Rough figures, taken from calculations and perturbed at random.

With the approximate PBE0 functional, the complex binding energy ((N_O-Vac_Mg)• from N_O• + Vac_Mg×, energy released on pairing) for a magnesium vacancy defect complexed with nitrogen incorporated on the oxygen sublattice in rock salt magnesium oxide (remark: N_O–v_Mg can rearrange into a lower defect) works out to about 3.3 eV.
The barrier height Φ_Bp that approximate r²SCAN+rVV10 with HSE06 band edges assigns to BaAgP (0001) contacted by Nb5N6 (0001) (remark: this method failed a lab check: a barrier's change between two metals on one substrate) is 0.4 eV.
For the 2D heterostructure MoO3/ZrNCl (remark: unreliable, as it has next to no gap; this method failed a lab check: barrier for holes), we find the approximate r²SCAN+rVV10 with HSE06 band edges valence band offset E_v(bottom layer) − E_v(top layer) to be about 2.2 eV.
What does approximate hybrid DFT (HSE06) give for the highest solute-jump saddle-point energy E_sp of O migration by the vacancy mechanism in SiC (P63mc, 4H, on C's site, paired with a vacancy of C, charge +2)? 2.2 eV.
Modelling Ni3Sc/Al2O3 (remark: a learned potential made the glass) with approximate DFT (r2SCAN), one finds that the W_sep (unrelaxed) is 2.60 J/m².
When interstitial F in InGaZnO4 (P2/m, an ordered alloy) (remark: F_i(+1) can rearrange into a lower defect; F_i can rearrange into a lower defect) is treated with approximate PBE0, the (+/0) donor level above the valence band is about 1.2 eV.
In the case of cobalt-vacancy-assisted migration of cobalt-site gold in cobalt (Co) (P63/mmc, hcp), the 3D migration barrier from approximate DFT (r2SCAN) is about 0.96 eV.
For the metastable (3+/2+) triple donor level above the valence band for La on Hf's site next to S on O's site in monoclinic HfO2 (P21/c) (remark: the host may rearrange around La_Hf–S_O(+3); a level of La_Hf–S_O may be missing), the approximate hybrid DFT (HSE06) value is about 2.23 eV.
In this work, the (-/2-) double acceptor level below the conduction band for tantalum incorporated on the hafnium sublattice complexed with strontium incorporated on the hafnium sublattice in ordered Hf0.5Zr0.5O2 (Pc, chemically ordered alloy) at the approximate hybrid DFT (HSE06) level is 0.95 eV.
The approximate DFT (r2SCAN) value of the E_m in the (0 0 1) plane for Ag_i migration in zinc oxide (ZnO) (P63mc, wurtzite, 1+ charge state) is about 0.59 eV.
If approximate DFT (r2SCAN) is used for platinum-vacancy-assisted migration of platinum-site silicon in platinum (Pt) (Fm-3m, fcc) (remark: The final single points moved r2SCAN's barrier by -0.10 eV, so it depends on the k-points, or on which electronic state a run finds), the resulting Arrhenius activation energy for diffusion is about 0.64 eV.
At the approximate hybrid DFT (HSE06) level, the complex binding energy (neutral pair from neutral constituents, energy released on pairing) for Zn on Al's site next to a vacancy of N in wurtzite AlN (P63mc) is 5.15 eV.
The approximate DFT (r2SCAN) relative energy of the most stable configuration found at 4.87 Å separation (q = -1, closest pair set to zero) for fluorine incorporated on the oxygen sublattice complexed with barium incorporated on the hafnium sublattice in monoclinic hafnium oxide is 0.88 eV.
The approximate hybrid DFT (HSE06) value of the metastable (2+/+) double donor level below the conduction band for tin incorporated on the gallium sublattice complexed with nitrogen incorporated on the oxygen sublattice in IGZO (InGaZnO4) (P2/m, chemically ordered alloy) is 2.34 eV.
Approximate r²SCAN+rVV10 predicts the interface separation energy for Fm-3m Pt(111) on Fddd TiGe2(111) to be about 3.28 J/m².
Note on InAs0.625Sb0.375/GaAs0.1875Sb0.8125 on GaSb(110): valence band offset E_v(first layer) − E_v(second layer) with approximate HSE06 + spin-orbit coupling is about 0.0 eV.
